Output of a DFT surrogate for possibly hypothetical materials (not first-principles results).

compound  space group  case  functional  remark  result
triclinic KRb7Ag8Se32  No. 2  -  ML-HSE  -  estimated E_g^dir (with SOC) 1.78 eV
rhombohedral NaYbTe2  No. 166  -  ML-r²SCAN  -  opaque-surface solar absorptance α_sol 77.9 %
monoclinic RbNdV4O12  No. 15  -  ML-r²SCAN  -  Fröhlich coupling constant α for electrons 7.4
LaPd4Ga2Al  R-3m  -  ML-r²SCAN  -  interband contribution to ε_2 at 1.25 eV 25.4
orthorhombic Ba3Mg9Ag2  No. 71  -  ML-r²SCAN  -  reflectivity at 650 nm 69.6 %
tetragonal AgCuAl2Te4  No. 121  point defect N_Te  ML-DD-RSH-CAM  further charges may be stable  E_CBM - E(0/-) 1.55 eV
Mg3Fe4CuAu4O16  P1  -  ML-r2SCAN+U shifted to the HSE06 gap  -  maximum theoretical PV efficiency for a 0.5-micrometer-thick absorber (direct absorption only) 5.6 %
monoclinic CaZn2O3  No. 9  -  ML-r²SCAN  -  maximum longitudinal piezoelectric coefficient d_33* 27.8 pC/N
Ca6ThZn3Sn2O15  Cmc21  -  ML-r2SCAN+rVV10 shifted to the HSE06 gap  -  direct absorption onset at α = 10 μm⁻¹ 5.40 eV
tetragonal BaHf8O16  No. 82  -  ML-r2SCAN+U shifted to the HSE06 gap  -  refractive index for 589 nm light polarised parallel to the c-axis 2.32
tetragonal Nb2Ni  No. 140  -  ML-r²SCAN  -  Fermi-level DOS including spin-orbit effects 1.04 per eV per atom
monoclinic MgGe3Se4  No. 6  -  ML-HSEsol  -  estimated min. direct gap 1.20 eV